Estimates, from a fitted model

# ML-estimated refractive index n; ML-estimated total thermal conductivity [W m⁻¹ K⁻¹]; ML-estimated hardness [GPa]; ML-estimated melting temperature [K]; ML-estimated enthalpy of formation from the elements [eV per atom]
KTbTi2O6, 2.30, 2.58, 9, 1931, -3.4
K3NaS1.8Te0.2O8, 1.50, 1.33, 1.6, 1097, -2.1
tetragonal Te0.25Se0.75O2 [P4_12_12, #92], 2.14, 1.48, 3.4, 751, -0.9
Ca2CoI2Cl4, 1.82, 1.23, 1.2, 890, -1.9
Tl2Cd2W3O12, 2.05, 1.26, 3.5, 1179, -1.8
RbAl(SO4)2, 1.54, 2.57, 3.9, 1029, -2.2
RbTaO(AsO4)Cl, 1.74, 2.04, 3.4, 1298, -2.2
KNb0.91Ta0.09O3, 2.24, 4.09, 5.8, 1603, -2.8
Eu2H3F, 2.57, 3.52, 3.5, 1170, -1.6
Rb2NaAsO4, 1.58, 1.19, 1.8, 1216, -2.0
GaO, 2.01, 20.1, 5.0, 1619, -2.0
K2LiPrB2O6, 1.67, 1.56, 4.5, 1416, -2.8
CuAs2S4, 2.77, 1.77, 1.0, 667, -0.22
La2Ti2S7, 3.23, 0.69, 2.6, 1525, -1.9
Ba9CaRu6Br2O27, 2.53, 1.72, 5.8, 1617, -2.1
Ru2Tl2V7HO24, 2.31, 1.76, 5.3, 1041, -2.0